Calculated results with some random noise added

| formula | system | method | remark | result |
|---|---|---|---|---|
| m-HfO2 | Ca at a site normally held by Hf in the first coordination shell of interstitial H | approximate HSE06 | the host may rearrange around Ca_Hf–H_i(+1); the host may rearrange around Ca_Hf(0) | pair binding energy at total charge +1 0.14 eV |
| silicon | complex of S on the Si sublattice and a single Si vacancy at nearest-neighbour separation | approximate HSE06 | - | binding energy for S_Si(+1) + v_Si(0) → S_Si–v_Si(+1) 2.87 eV |